Formula; Space group; Case; Method; Remark; Result
magnesium cadmium titanium phosphide MgCd5Ti6P12; P1; -; ML-HSEsol; -; estimated energy gap 0.52 eV
In0.1875Ga0.8125As0.6875Sb0.3125–CdSe0.875S0.125 heterointerface, (001) orientation, at the in-plane lattice constant of AlAs; -; -; ML-HSE06 + spin-orbit coupling; this method failed a lab check; CBO (second layer − the first layer) -0.50 eV
Sb2Te3(0001)/CaPdF6(01-12) interface; -; -; ML-r2SCAN+rVV10 with HSE06 band edges; -; VBO (film − the substrate) 3.74 eV
Sc2CuAl8 intermetallic; P4/mmm; -; ML-r²SCAN; -; G-modulus 66 GPa
Zr3PN; Cmcm; -; ML-r²SCAN; -; Drude plasma frequency calculated with r2SCAN 2.96 eV
uranium indium selenide UInSe4; C2/m; -; ML-r²SCAN; -; G-modulus 13.6 GPa
Sr3MoN4; Pbca; N on Sr's site; ML-HSE06; further charges may be stable; charge-state transition level (0/−) referenced to the VBM 1.60 eV
W4PtGa4 intermetallic; I4/mmm; -; ML-r²SCAN; -; G-modulus 92 GPa
copper iron nitride CuFe5N4; Pmm2; -; ML-r²SCAN; -; ΔEf 0.00 eV atom⁻¹
amorphous germanium magnesium silicon oxide (Ge0.65Mg0.27Si0.08O1.73); -; -; ML-r2SCAN+rVV10; a learned potential made the glass; formation energy relative to the pure elements -2.10 eV atom⁻¹
1L SnO on a NbS2 electrode; -; -; ML-r2SCAN+rVV10; -; energy per unit area to separate the interface into unrelaxed slabs 0.30 J m-2
amorphous titanium tantalum zinc oxide (Ti0.68Ta0.19Zn0.13O1.965); -; -; ML-r²SCAN; a learned potential made the glass; static dielectric constant 26.9